Machine-learning estimates, not calculations

According to surrogate r2SCAN+rVV10, the interface between Cu(111) and fluorite-structured CeO₂(110) (remark: this method failed a lab check: a work of adhesion's change between two substrates) has an ideal work of separation of 1.24 J/m^2.

According to surrogate r2SCAN+rVV10, Pnma BaCu2S2(100) on R-3m GaGeTe(0001) has an ideal work of separation of 0.56 J/m^2.

According to surrogate r2SCAN+rVV10, I4/mcm Zr2Ni(110) on P63mc BeO(10-10) (remark: this method failed a lab check: work of separation) has an ideal work of separation of 2.15 J/m^2.

According to surrogate r2SCAN+rVV10, rhombohedral InSe(0001)/AlInP₂(100) [zincblende (110)] has an ideal work of separation of 0.21 J/m^2.

According to surrogate r2SCAN+rVV10, Cu₃Au(111)/CsH(100) (remark: this method failed a lab check: work of separation) has an ideal work of separation of 0.87 J/m^2.

At the surrogate r2SCAN+rVV10 level, CoSi₂(110)/Nb₂B₃(010) shows an ideal work of separation of 4.09 J/m^2.

According to surrogate r2SCAN+rVV10, Nb₂Se₃(10-1)/TiAl₃(101) has an ideal work of separation of 1.37 J/m^2.

At the surrogate r2SCAN+rVV10 level, HfRu(100)/rock-salt NbN(100) shows an ideal work of separation of 5.09 J/m^2.